Properties predicted by machine learning for possibly hypothetical materials:

At the ML-r²SCAN level, Mg2IrPtZn (C2/c) shows a bulk modulus of 129 GPa. According to ML-r²SCAN, the (011) surface of Lu2La2Fe3Se2C2 (P-1) has an ionization potential of 3.29 eV. At the ML-RPBE level, the (111) surface of Ba3CaPd (Pm-3m) shows an adsorption energy of N by RPBE of -0.80 eV. According to ML-r²SCAN+D3, amorphous Si34Sb4Te56S6 (remark: a learned potential made the glass) has a formation energy of -0.04 eV/atom. At the ML-r²SCAN with HSE06 band edges level, La_Sc in RaLa2Sc2O7 (P4_2/mnm) (Δμ at the growth limit of lowest defect ΔHf) (remark: further charges may be stable) shows a formation energy with Fermi level in mid gap of 1.46 eV. At the ML-r²SCAN+rVV10 level, Pb0.87Hf0.13Ox glass (remark: a learned potential made the glass) shows a density of 8.27 g/cm³. At the ML-r²SCAN+rVV10 with HSE06 band edges level, F-43m ZnTe(110) on Fm-3m Mg2Ge(111) shows a valence offset (film less substrate) of -0.84 eV. At the ML-r²SCAN level, the (011) surface of NbWB3 (Cmcm) shows a work function of 4.48 eV.